{"compound": "BaMg₆ZrScRh", "space_group": "Cm", "method": "ML-r2SCAN", "DOS at EF [per eV per atom]": 0.675}